Surrogate-model predictions

Q: What does ML-estimated r2SCAN+rVV10 give for the cubic NaCl (110)/perovskite PrScO3 (100) interface?
A: The work of separation is 0.92 J/m².

Task: estimate the ML-estimated r2SCAN+rVV10 result for the CsCl-type NdZn (100)/hexagonal Ho (10-10) interface.
Answer: work of separation 2.51 J/m²

Q: What does ML-estimated r2SCAN+rVV10 give for the fcc Co (111)/rhombohedral BaGeF6 (01-12) interface (remark: this method failed a lab check: work of separation)?
A: The work of separation is 0.51 J/m².

Q: What does ML-estimated r2SCAN+rVV10 give for the tetragonal Ta2Si (112)/orthorhombic V6Si5 (110) interface?
A: The work of separation is 4.34 J/m².